According to ML-r2SCAN shifted to the HSE06 gap, Tb₆Dy₄Zr₅Se₂₅ [P6₃mc, No. 186] has an onset of direct absorption at 1 per μm of 1.9 eV.

At the ML-r2SCAN+rVV10 shifted to the HSE06 gap level, CsInMgTe₃ [P2₁/m, No. 11] shows an onset of direct absorption at 1 per μm of 2.0 eV.

At the ML-r2SCAN+rVV10 shifted to the HSE06 gap level, Hg₂Ge₇SeS₆ [Pmn2₁, No. 31] shows an onset of direct absorption at 1 per μm of 1.6 eV.

According to ML-r2SCAN shifted to the HSE06 gap with spin–orbit coupling, AuAsSe [Pca2₁, No. 29] has an onset of direct absorption at 1 per μm of 1.0 eV.